Machine-learning estimates for possibly hypothetical materials (not calculations).

ML-DFT-r2SCAN run on amorphous 50.4In2O3-42.1GeO2-7.5SiO2 (mol%) (remark: a learned potential made the glass) finished: low-frequency dielectric constant = 13.3
ML-DFT-r2SCAN run on amorphous B69In31 oxynitride with 74% N (remark: a learned potential made the glass) finished: low-frequency dielectric constant = 11.1